ML estimates for known or invented materials (not calculations):

With ML-HSE06 hybrid DFT, we obtain for Ta-site W in monoclinic AlTaO₄ (aluminum tantalate) in C2/m (remark: further charges may be stable) a (0/-) thermodynamic transition level above the valence band edge of 5.40 eV.

Calculations on Ca₀.₅Pb₀.₅ZrO₃/CaHfO₃ on PbSnO₃(001) with an ML model of a dielectric-dependent hybrid with spin–orbit coupling (remark: this method failed a lab check) yield a band offset VBM(first layer) − VBM(second layer) of 1.39 eV.

Calculations on monoclinic Li₂CaPaS₄ in P2₁/c with ML-r2SCAN meta-GGA yield a B0 of 50.2 GPa.

Calculations on non-crystalline Pb₀.₂₉Ge₀.₄₅Te₀.₂₆ with ML-r2SCAN+rVV10 (remark: a learned potential made the glass) yield a per-atom formation energy of -0.01 eV/atom.